Approximate values: calculated results with some random noise added.

Going by approximate HSE06, the Eb for neutral defects (positive means attraction) for Y on Hf's site next to interstitial Cu in monoclinic HfO2 (P21/c) should be about 4.84 eV.
[approximate HSE06] The Eb for neutral defects (positive means attraction) for a H interstitial defect paired with a F-for-O substitution in low quartz (silica) (remark: the host may rearrange around F_O(0)) is about 4.7 eV.
The approximate HSE06 functional places the Eb for neutral defects (positive means attraction) for the O vacancy paired with an Al-for-Ga substitution in β-gallium(III) oxide (C2/m, #12) at about -0.28 eV.
With exchange and correlation described by approximate HSE06, the Eb for neutral defects (positive means attraction) for a Ga interstitial paired with a Mn-for-Ga substitution in wurtzite gallium nitride (remark: Mn_Ga–Ga_i(+1) has rearranged away from the named sites) is about 3.49 eV.
The approximate HSE06 functional places the Eb for neutral defects (positive means attraction) for the In vacancy paired with a Sn-for-In substitution in IGZO (P2/m, #10, an ordered alloy) (remark: the host may rearrange around v_In(0)) at 1.7 eV.
